A fitted model's guesses:

When the (101̄4) surface plane of rhombohedral iron(III) bromide (FeBr₃) (space group #148) (from the bulk band edges) is calculated with ML-r²SCAN+U+rVV10, the ionization energy is 7.41 eV. We ran ML-r2SCAN on the (101̄0) surface plane of hexagonal zinc zirconate (ZnZrO₃) (space group #186) (from the bulk band edges) and found that its ionization energy is 6.42 eV. We ran ML-HSE06 on rhombohedral AlAsCa₃Ga₂P₄(112̄3) (space group #160) (from the bulk band edges) and found that its ionization energy is 4.31 eV. When monoclinic O₆Sr₄Te(1 1 1̄) (space group #15) (from the bulk band edges) is calculated with ML-HSE06, the ionization energy is 3.86 eV. We ran ML-HSE06 on orthorhombic BaO₆PbZr₂(0 1 0) (space group #44) (from the bulk band edges) and found that its ionization energy is 6.19 eV. When orthorhombic Ga₅In₅Li₂O₂₄Zr₄(0 1 0) (space group #55) (from the bulk band edges) is calculated with ML-r2SCAN, the ionization energy is 7.04 eV. When the (100) surface of CdAl2Se4 (space group I-4) (from the bulk band edges) is calculated with ML-r²SCAN+rVV10, the ionization energy is 7.22 eV. We ran ML-HSE06 on orthorhombic CaCsF₇Zr(0 1 0) (space group #63) (from the bulk band edges) and found that its ionization energy is 8.59 eV. We ran ML-HSE06 on orthorhombic AgFrPuS₃(1 1 0) (space group #63) (from the bulk band edges) and found that its ionization energy is 4.68 eV. When the (011̄8) surface plane of rhombohedral sodium iron trifluoride (NaFeF₃) (space group #167) (from the bulk band edges) is calculated with ML-HSE06, the ionization energy is 5.41 eV. We ran ML-HSE06 on triclinic BaO₃V(0 1 0) (space group #2) (from the bulk band edges) and found that its ionization energy is 3.86 eV. When tetragonal FrGa₉K₂(1 1 6) (space group #119) (from the bulk band edges) is calculated with ML-HSE06, the ionization energy is 3.31 eV. We ran ML-HSE06 on triclinic Be₄CdMgTe₈Zn₂(1 0 2̄) (space group #1) (from the bulk band edges) and found that its ionization energy is 5.68 eV. We ran ML-r2SCAN on rhombohedral F₆GaSc(0001) (space group #148) (from the bulk band edges) and found that its ionization energy is 11.45 eV. When tetragonal Cu₄GeO₄(1 3 0) (space group #86) (from the bulk band edges) is calculated with ML-HSE06, the ionization energy is 5.91 eV. When the (1 1 0) surface plane of monoclinic lanthanum tantalate (LaTaO₄) (space group #15) (from the bulk band edges) is calculated with ML-r2SCAN, the ionization energy is 5.19 eV.